Q: What does ML-r2SCAN give for Pt2Te in Fm-3m?
A: The atomic volume is 20 Å3/atom.

Task: estimate the ML-r2SCAN result for CaLi$_{2}$As in R3m (at 300 K).
Answer: phonon frequency below which 90% of the heat is carried 129 cm⁻¹